Formula, Space group, Theory, Maximum longitudinal g coefficient [mV m/N]
Y4Zr3O12, P1, ML-r²SCAN, 26